Approximate values: calculated results with some random noise added.

Applied to P for Si in the film (site 13, with 6 Ti and 1 Si as neighbours) at a contact of amorphous Ti0.50Si0.50 on Si, sample 8, approximate HSE06+SOC gives the E_seg relative to the bulk as -1.59 eV.
For the E_seg relative to the bulk of In in a void of the film (site 1, with 4 Ti and 5 Si as neighbours) at a contact of amorphous Ti0.50Si0.50 on Si, sample 23, approximate HSE06+SOC yields -1.69 eV.
Note on P for Si in plane 5 (site 8, with 4 Si as neighbours) at a contact of amorphous Ti0.50Si0.50 on Si, wide sample 1: E_seg relative to the bulk with approximate HSE06+SOC is -0.27 eV.
Using approximate r2SCAN (VASP, unrelaxed), we find that the E_seg relative to the bulk for arsenic substituted for germanium on the film side of the interface between amorphous Ti0.50(Si,Ge)0.50 and the Si0.5Ge0.5 substrate (sample 11, site 3, surrounded by 1 Ti and 3 Ge) is about -1.0 eV.
The approximate HSE06 (VASP, unrelaxed, k points: 4) result for the E_seg relative to the bulk of Se for Ge in plane 4 (site 3, with 1 Ge and 3 Si as neighbours) at a contact of amorphous Ti0.33(Si,Ge)0.67 on Si0.5Ge0.5, sample 4 is about -0.6 eV.
The approximate r2SCAN (VASP, relaxed) E_seg relative to the bulk for the B-for-Si substitution at plane 3, site 1 (4-fold coordinated by Si) in a-Co0.50Si0.50-on-Si contact sample 3 is about -0.04 eV.
In approximate HSE06+SOC, the E_seg relative to the bulk associated with Ga for Si in the film (site 10, with 4 Ti and 3 Si as neighbours) at a contact of amorphous Ti0.50Si0.50 on Si, wide sample 10 is -1.06 eV.
Question: For substitutional Sb on Si site 1 (1 Ge and 3 Si neighbors) in layer 5 of the a-Ti0.33(Si,Ge)0.67/Si0.5Ge0.5 interface (sample 4), what is the E_seg relative to the bulk in approximate r2SCAN (VASP, relaxed)? Answer: -0.41 eV.
The E_seg relative to the bulk that approximate r2SCAN (VASP, relaxed, force limit: 0.01) assigns to Ga replacing Ge in layer 1 at an amorphous Ti0.50(Si,Ge)0.50 contact to Si0.5Ge0.5 (sample 9, site 4, nearest neighbours: 3 Ti, 2 Ge, 1 Si) is about -0.5 eV.
Approximate HSE06 (VASP, unrelaxed, datasets: semicore) | wide sample 5 of the Si/amorphous Ti0.50Si0.50 junction with Si replaced by P at site 19 of the film (coordination shell of 7 Ti and 2 Si) | E_seg relative to the bulk | about -0.97 eV
For reference, the approximate HSE06+SOC E_seg relative to the bulk for P in a void of the film (site 3, with 1 Ti and 4 Si as neighbours) at a contact of amorphous Ti0.50Si0.50 on Si, sample 6 is about 0.0 eV.
The approximate HSE06+SOC E_seg relative to the bulk for Se for Si in plane 5 (site 1, with 1 Ge and 3 Si as neighbours) at a contact of amorphous Ti0.33(Si,Ge)0.67 on Si0.5Ge0.5, sample 4 is about -0.04 eV.
The approximate r2SCAN (Ansatz, on VASP's structure, k points: 4) prediction for the E_seg relative to the bulk of sample 15 of the Si/amorphous Ti0.50Si0.50 junction with Si replaced by Ga at site 8 of the film (neighbour shell of 7 Ti and 2 Si) is -0.53 eV.
